Estimates, from a fitted model

Columns: ML-estimated refractive index; ML-estimated bandgap [electron volts]; ML-estimated highest phonon frequency [cm^-1]; ML-estimated Debye temperature [K]
HgK2H4Se2O10 is 1.62, 3.79, 2019, 227
SeI4 is 3.19, 1.20, 220, 103
NbNO3F4 is 1.57, 4.18, 1721, 236
Ga0.92In0.08As is 3.43, 1.29, 270, 330
ScSbO3 is 2.10, 3.60, 699, 343
Mn3Rb4H4Cl14 is 1.59, 5.07, 1072, 187
MnRbCl3 is 1.67, 5.38, 264, 216
KEuTi2S6 is 2.51, 0.78, 419, 258
Sr5SiI6O4 is 1.92, 4.54, 754, 173
Zn2Ca3O5 is 1.92, 4.61, 604, 506
K2Ca2O12Se3 is 1.58, 4.80, 944, 315
Gd10B4Te3O30 is 1.93, 4.39, 1147, 402
Li0.06Be2BH0.94O4 is 1.57, 7.51, 2827, 720
Ag6S2ClO8Br is 1.88, 2.99, 1014, 180
Ni2CdF6 is 1.54, 5.75, 505, 384
Y0.5Bi0.5CrTeO6 is 2.17, 2.32, 792, 450
Ti2CoNa3ClO6 is 1.88, 2.29, 822, 425
Cl4NiSe is 2.04, 2.41, 403, 182
Co3Al2Ge3O12 is 1.92, 3.48, 859, 624
Tb2Se2O is 2.66, 2.16, 410, 256
ZnSe0.73Te0.27 (P63mc, No. 186) is 2.54, 2.32, 226, 258
Na2H2SO5 is 1.46, 7.00, 2733, 386
Ca6RuSe8 is 2.43, 1.33, 260, 252
AlNaCs2O6 is 1.63, 4.29, 925, 265
Fe1.8Ti0.2O3 is 2.62, 2.11, 708, 574
MnFe2H2O5 (Imm2) is 2.25, 1.62, 1730, 502
V4Fe7Cl2O16 is 2.29, 1.44, 856, 433
PbSbAgN2Cl2 is 2.42, 2.22, 864, 159
KHgBr3H4O2 is 1.74, 3.63, 2377, 145
Fe1.05Mn0.01Si0.192Ge0.768H6O6 is 1.69, 3.24, 3023, 509
LuH2S0.99Se0.01ClO7 is 1.60, 6.39, 2537, 279
HfCaNa2O4 is 1.80, 5.94, 585, 487